Within ML-DFT-r2SCAN, SnIn15Ge6S (space group P-3m1) is found to have an estimated band gap of 0.00 eV.
Within ML-DFT-r2SCAN, Ge2AlSi (space group P4/mmm) is found to have an estimated band gap of 0.00 eV.
Sn5Y3La4Sr6Ba2 (space group Pmm2) was studied in ML-DFT-r2SCAN, where its estimated band gap equals 0.00 eV.
Zn3CuAu3 (space group Imm2) was studied in ML-DFT-r2SCAN, where its estimated band gap equals 0.00 eV.
Sn5Ge5Te8Se2 (space group P63/mmc) was studied in ML-r2SCAN+rVV10, where its estimated band gap equals 0.05 eV.
Within ML-r2SCAN+rVV10, InRu2Sb5 (space group P4332) is found to have an estimated band gap of 0.00 eV.
Within ML-DFT-r2SCAN, Mo5Zn2Mg3O20 (space group F-43m) is found to have an estimated band gap of 3.71 eV.
MgBa3O4 (space group F-43m) was studied in ML-r2SCAN+U, where its estimated band gap equals 2.49 eV.
NaAu3Sn4 (space group P21212) was studied in ML-DFT-r2SCAN, where its estimated band gap equals 0.00 eV.
ScWNb14 (space group Cmmm) was studied in ML-DFT-r2SCAN, where its estimated band gap equals 0.00 eV.
BiAgCaSr (space group F-43m) was studied in ML-r2SCAN+rVV10, where its estimated band gap equals 0.08 eV.
V5Al3Nb5Li5Si2 (space group P23) was studied in ML-DFT-r2SCAN, where its estimated band gap equals 0.00 eV.
PdSi4O9N2 (space group P-1) was studied in ML-r2SCAN+rVV10, where its estimated band gap equals 2.03 eV.
FeZr2HfNaSe8 (space group R3) was studied in ML-DFT-r2SCAN, where its estimated band gap equals 0.47 eV.
Au18Rh5Pd10Cu3 (space group Cmmm) was studied in ML-DFT-r2SCAN, where its estimated band gap equals 0.00 eV.
ZnEr2BaO5 (space group Pnma) was studied in ML-r2SCAN+U (remark: 4f levels left out), where its estimated band gap equals 3.69 eV.